Values estimated by a neural network for materials that may not exist

| compound | symmetry | system | functional | result |
|---|---|---|---|---|
| Co4FeMnN6 | R3m | - | ML-DFT (PBEsol) | estimated Eg 0.0 eV |
| AsPtSr | I41md | neutral Sr vacancy defect, Sr-rich regime | ML-r2SCAN meta-GGA | defect formation enthalpy ΔHf 4.4 eV |